Machine-learned estimates follow: all values approximate what the named method would give, and none is a calculation or measurement. Some random noise has been added.

Going by surrogate r2SCAN, the relaxed adhesion energy (work per area to split the interface, minimized over which surface keeps the impurity) for an interface holding chlorine impurities at 1.3e15 cm⁻² between TiAl(101) and TaN-terminated Ta2N(11-21) (remark: not checked against measurements) should be about 1.02 J/m².
Going by surrogate r2SCAN, the work of separation for Ir(111) bonded to PtCoO2(01-12) with 1.3e15 hydrogen atoms per square centimetre in between (remark: not checked against measurements) should be about 0.79 J/m².
Using surrogate HSE06, we find that the binding energy (positive if they attract) (between neutral defects) for interstitial Li next to interstitial N in C (Fd-3m) is 4.24 eV.
Note that the surrogate r²SCAN+rVV10 relaxed work of adhesion for Nb2O5(111) coated with Ta(110), with boron at 11.9 atoms per nm² at the boundary (remark: this method failed a lab check: a work of adhesion's change between two substrates) is about 1.59 J/m².
This section concerns Na on Ti's site next to interstitial Pd in tetragonal SrTiO3 (I4/mcm), whose complex binding energy (positive means attraction) for neutral pair from neutral constituents in surrogate HSE06 is 4.3 eV.
Within the surrogate r²SCAN+rVV10 approximation, the relaxed film-substrate work of separation for TiAl(101) on baddeleyite-type HfO2(111) with 13.3 hydrogen atoms per square nanometre trapped beneath the film (remark: this method failed a lab check: a work of adhesion's change between two substrates) takes the value 0.5 J/m².
